Estimates, from a fitted model

# ML-estimated bandgap [eV]; ML-estimated energy of formation [eV/atom]
In2SiTe3 | 0.71, -0.27
Rb2SeI6 | 1.27, -0.72
Cd0.55S0.77Al0.23P0.45 | 2.11, -0.69
GaBiSCl4 | 2.90, -1.1
Ca4ZrN4 (P-1, no. 2) | 2.05, -1.3
AgAlSn3Se8 | 1.39, -0.53
CsTl0.84Br0.8Cl2.2 | 2.44, -1.4
Cs1.88K0.12VAgO4 | 2.83, -2.0
Ca1.57Sr0.43SbO4 (I41/acd, no. 142) | 4.12, -2.7
AlTlTe2 | 1.27, -0.52
Ca5S0.94Te0.06Se4 | 3.89, -2.3
Tl3Nb2Cu3S8 | 2.04, -0.70
Hg4Sb2I3 | 1.47, -0.23
Ho2SO1.96Se0.04 | 4.43, -3.7
Rb3Ho3SnS8 | 2.76, -1.8
KLa3TbEr3S11 | 2.34, -2.3
Cu2Hg3Te4 | 0.42, -0.16
Eu3Sb2S8 | 1.35, -1.4
Sn2SbSe0.3S1.7I3 | 1.57, -0.40
CaGa2Ti3O10 | 3.30, -3.0
Ba4Eu2O7 | 3.45, -3.2
Ag2W0.25Mo0.75O4 | 3.23, -1.3
NaCa4Sb3O12 | 4.46, -2.5
LiBiSe2 | 0.21, -0.73
Ge2SnPt3S6 | 1.35, -0.54
Pb0.84Ge0.16Se | 0.27, -0.45
K3P0.05Sb0.95 | 1.06, -0.48
Ba2MoO5 | 3.48, -2.8
GaN0.85P0.15 | 2.78, -0.65
Ba2LuGaTe5 | 1.09, -1.4
Ca0.95Cd0.05Ni2O3 | 2.83, -1.9
Ga0.8In0.2V4S8 | 0.28, -1.1